Formula & Symmetry & Theory & Resistivity × MFP along the best axis [×10⁻¹⁶ Ω m²] \\
\hline
CoNi4Zn4 & I4/mmm & ML-DFT-r2SCAN & 10.5 \\
Ca2VRu3 & P63/mmc & ML-DFT-r2SCAN & 10.2 \\
PtPd8Ag2 & C2/m & ML-DFT-r2SCAN & 9.7 \\
MgMnCu$_{17}$Sn$_3$ & P$\bar{4}$2m & ML-DFT-r2SCAN & 12.3 \\
Y$_3$IrGa$_3$Si$_2$ & P$\bar{6}$2m & ML-DFT-r2SCAN & 26.6 \\
CoTa$_5$Nb$_2$ & I4/mmm & ML-DFT-r2SCAN & 7.1 \\
TaAu$_2$ & P6$_3$/mmc & ML-DFT-r2SCAN & 11.1 \\
YMn2C3 & Cmcm & ML-DFT-r2SCAN & 23.3 \\
K$_2$Li$_4$Be$_2$F$_{13}$ & Imma & ML-DFT-r2SCAN & 70 \\
LiRuAlSi & P4mm & ML-DFT-r2SCAN & 19.9 \\
ZrNiGe$_2$ & Cmcm & ML-DFT-r2SCAN & 22.8 \\
SmPt3B & P4mm & ML-DFT-r2SCAN & 25.4 \\
LaCoPtSi2 & I-4m2 & ML-DFT-r2SCAN & 16.1 \\
Sc$_3$AgAl$_3$Ni$_2$ & P$\bar{6}$2m & ML-DFT-r2SCAN & 8.3 \\
SrHfMgTiBi$_2$ & P4/mmm & ML-DFT-r2SCAN & 29.0 \\
Y$_6$NiS$_4$ & Cmcm & ML-DFT-r2SCAN & 20.5 \\
Ca4ZnAg3 & Pmm2 & ML-DFT-r2SCAN & 12.1 \\
PbHgSe & Cmme & ML-r2SCAN+rVV10 & 81 \\
CuZn & Cm & ML-DFT-r2SCAN & 7.2 \\
LaYPtNi & Amm2 & ML-DFT-r2SCAN & 10.5 \\
HfNi7As2 & I4/mmm & ML-DFT-r2SCAN & 15.8 \\
MgRh2Si2 & I4/mmm & ML-DFT-r2SCAN & 12.9 \\
ScVB4 & P6/mmm & ML-DFT-r2SCAN & 15.3 \\
Ca$_6$PdBi$_2$ & P$\bar{6}$2m & ML-r2SCAN+rVV10 & 32.8 \\